{"compound": "CdLiAs", "space_group": "Pnma, no. 62", "method": "ML-r2SCAN shifted to the HSE06 gap", "n (E ∥ c, λ = 589 nm)": 4.18}
{"compound": "SrAu2Al2", "space_group": "P4/nmm", "method": "ML-r2SCAN", "E_coh with spin-orbit coupling [eV atom⁻¹]": 3.94}
{"compound": "V₂SnAu", "space_group": "Cmmm, no. 65", "method": "ML-r2SCAN+rVV10", "density of states at the Fermi energy [per eV per atom]": 0.417}
{"compound": "PbCaSi₃O₉", "space_group": "P-6c2, no. 188", "method": "ML-r2SCAN shifted to the HSE06 gap", "refractive index perpendicular to the c axis at 589 nm": 1.74}